The following values are all machine-learning estimates of the named functional's results, rather than calculations or measurements. Some random noise has been added.

For chromium at an interstitial site at the interface of HfRh on Si (001) (remark: an idealized interface), estimated r2SCAN gives the segregation energy (final minus initial energy as the dopant leaves the semiconductor interior for the best interface site) as -1.7 eV.
[estimated r2SCAN] The dopant segregation energy (best interface site relative to the semiconductor interior, negative if the interface is preferred) for the Ga_Si substitutional defect at an interface site in the Ca/Si (110) stack (remark: an idealized interface) is -0.85 eV.
Estimated r2SCAN | ScIn3 (relaxed from COD 1539387) on SiGe (001) with substitutional carbon on the Si site at the interface (remark: an idealized interface) | interface segregation energy (referenced to the dopant inside the semiconductor, negative if the best interface site attracts it) | -0.6 eV
The estimated r2SCAN prediction for the interface segregation energy (lowest-energy interface site minus semiconductor bulk site) of an interface between MoNi4 (relaxed from COD 1523776) and Si (111) containing germanium at a site normally held by Si (remark: an idealized interface) is about 0.0 eV.
Question: For an interface between ScB2 (relaxed from COD 1510831) and SiGe (001) containing scandium at an interstitial site (remark: an idealized interface), what is the interfacial segregation energy in estimated r2SCAN? Answer: about -1.82 eV.
Q: What is the estimated r2SCAN solute segregation energy (energy with the dopant at its preferred interface site less that with it in the semiconductor) for an interface between VH2 (relaxed from COD 1538936) and Si (001) containing substitutional tellurium on the Si site (remark: an idealized interface)? A: about -1.6 eV.
With the estimated r2SCAN functional, the segregation energy per atom (most stable interface position minus a position inside the semiconductor) for the W_i defect at an interface site in the Lu5Si3/Ge (001) stack (remark: an idealized interface) works out to about -3.27 eV.
